Machine-learning estimates, not calculations

compound	case	theory	binding energy (positive if they attract) (between neutral defects) [eV]
monoclinic HfO2	vacancy left by a missing Hf atom with a single Lu atom replacing Hf as its nearest neighbour	ML-predicted HSE06	0.87